Q: What does ML-r2SCAN+rVV10 give for CrSi2(10-10) on top of Zr3Ge(110) (remark: this method failed a lab check)?
A: The ideal work of separation is 4.39 J m-2.

Task: estimate the ML-r2SCAN+rVV10 result for I-42d AgInS2(110) on R-3m Sb2Te3(0001) (remark: this method failed a lab check).
Answer: ideal work of separation 0.30 J m-2

Task: estimate the ML-r2SCAN+rVV10 result for P-3m1 BaMg2Sb2(0001) on P21/c LaTaO4(100), fit 2 (remark: this method failed a lab check).
Answer: ideal work of separation 1.01 J m-2

Q: What does ML-r2SCAN+rVV10 give for P4/nmm Ta2Se(001) on P63/mmc Tb(10-11) (remark: this method failed a lab check)?
A: The ideal work of separation is 1.73 J m-2.

Q: What does ML-r2SCAN+rVV10 give for HfSi(001) on top of MgTe(10-10) (remark: this method failed a lab check)?
A: The ideal work of separation is 0.98 J m-2.

Task: estimate the ML-r2SCAN+rVV10 result for Co2FeAl(111) on top of Gd3Ga5O12(110) (remark: this method failed a lab check).
Answer: ideal work of separation 2.61 J m-2

Task: estimate the ML-r2SCAN+rVV10 result for BiTaO4(010) on top of CuAl2(110) (remark: this method failed a lab check).
Answer: ideal work of separation 1.44 J m-2

Task: estimate the ML-r2SCAN+rVV10 result for TmMg(111) on top of cubic CdS(100) (remark: this method failed a lab check).
Answer: ideal work of separation 3.16 J m-2

Task: estimate the ML-r2SCAN+rVV10 result for NaCl(100) on top of CdTe(110), fit 2 (remark: this method failed a lab check).
Answer: ideal work of separation 0.15 J m-2

Task: estimate the ML-r2SCAN+rVV10 result for InGaSb2(100) [zincblende (110)] on top of Ir(111) (remark: this method failed a lab check).
Answer: ideal work of separation 2.57 J m-2

Q: What does ML-r2SCAN+rVV10 give for I4/mcm W5Si3(100) on I4/mmm Ba2ZrO4(001) (remark: this method failed a lab check)?
A: The ideal work of separation is 1.37 J m-2.

Task: estimate the ML-r2SCAN+rVV10 result for Ti(0001) on top of NiAs(10-11), fit 4 (remark: this method failed a lab check).
Answer: ideal work of separation 4.10 J m-2